# Estimates from a network trained on simulations for possibly hypothetical materials

With ML-DFT (r2SCAN), we obtain for Fe12CoTi3 (space group P4/mmm) an ε2^inter(0.5 eV) of 57.
Calculations on Ca8ZnAl2 (space group C2/m) with ML-DFT (r2SCAN) yield an ε2^inter(0.5 eV) of 42.7.
Calculations on LaF2Se4 (space group C2/m, No. 12) with ML-r2SCAN+rVV10 yield an ε2^inter(0.5 eV) of 2.57.
Calculations on In4CuAu3La2 (space group P-4m2, No. 115) with ML-DFT (r2SCAN) yield an ε2^inter(0.5 eV) of 57.
Calculations on Cu3Tm3Sb8 (space group Immm, No. 71) with ML-DFT (r2SCAN) yield an ε2^inter(0.5 eV) of 65.
Calculations on CeZn2In (space group Fm-3m) with ML-DFT (r2SCAN) yield an ε2^inter(0.5 eV) of 64.
Calculations on Sr2Pd2Al (space group C2/c) with ML-DFT (r2SCAN) yield an ε2^inter(0.5 eV) of 63.
Calculations on Ir2YGeSi (space group P4/nmm, No. 129) with ML-DFT (r2SCAN) yield an ε2^inter(0.5 eV) of 42.2.